ML-PBEsol predicts that C₃₂FeMo₂₅Zr₆ [Pm3̄m] has an energy of the lowest non-ferromagnetic order relative to the ferromagnetic state of -5 meV per magnetic atom.
ML-r2SCAN+rVV10 gives H₁₀Mo₇S₂ [Fdd2] a hole mass parallel to the c-axis of 3.2 m_e.